These calculated values have been blurred a little, so none is exact

Calculations on Cl on O moving with a neighbouring V_O in charge state +1 in Y3Al5O12 (space group Ia-3d) (garnet) with approximate r2SCAN (remark: At the highest saddle the closed shell isn't the lowest electronic state) yield a long-range migration barrier (in all three dimensions) of 3.88 eV.
With approximate r2SCAN, we obtain for the +1 state of Cl(O) diffusing via V(O) in bixbyite Y2O3 (remark: At the highest saddle the closed shell isn't the lowest electronic state; If the spin changes on the way, to 2 unpaired electrons, the barrier in r2SCAN could be as low as 2.29 eV) a rate-limiting migration barrier (in all three dimensions) of 2.19 eV.
Calculations on Ca on interstitial sites with charge +2 in α-Al2O3 with approximate HSE06 yield an energy barrier for diffusion (excluding formation) (in all three dimensions) of 2.8 eV.
With approximate r2SCAN, we obtain for migration of interstitial Ga in Si2N2O (space group Cmc21) (orthorhombic, charge +1) a diffusion barrier (along [0 0 1]) of 0.36 eV.
With approximate HSE06, we obtain for Hf_Zr with a neighbouring V_Zr, q = -4 in monoclinic ZrO2 a migration barrier (along [0 0 1]) of 2.91 eV.
Calculations on interstitially diffusing Ar, q = 0 in Ga2O3 (space group C2/m) (β-phase) with approximate HSE06 yield a long-range migration barrier (along [0 1 0]) of 0.4 eV.
With approximate r2SCAN, we obtain for In atom at an interstitial site in charge state +1 in Hf0.5Zr0.5O2 in hafnia's polar orthorhombic form, with Hf and Zr in alternate (001) planes a migration barrier (along [1 0 0]) of 1.39 eV.
Calculations on vacancy-mediated Ga diffusion in ZnSe (space group F-43m) (zinc-blende, on Zn's site, paired with a vacancy of Zn, charge -1) with approximate r2SCAN yield a rate-limiting migration barrier (in all three dimensions) of 1.64 eV.
With approximate HSE06, we obtain for migration of interstitial gold in TiO2 (space group I41/amd) (anatase, charge +1) a migration barrier (in all three dimensions) of 1.17 eV.
Calculations on Ge substituting Al and migrating via a Al vacancy in fcc Al with approximate r2SCAN yield a migration energy (in all three dimensions) of 0.36 eV.
With approximate r2SCAN, we obtain for Hf interstitial with charge 0 in zinc-blende GaP (unpaired electrons: 2) a long-range migration barrier (in all three dimensions) of 1.18 eV.
With approximate HSE06, we obtain for Mn(i), q = +2 in ZnS (zinc-blende, unpaired electrons: 5) a long-range migration barrier (in all three dimensions) of 0.87 eV.
Calculations on Ni(i) in charge state 0 in ZrSiO4 (space group I41/amd) (zircon-type) with approximate r2SCAN yield a migration barrier (along [0 0 1]) of 0.25 eV.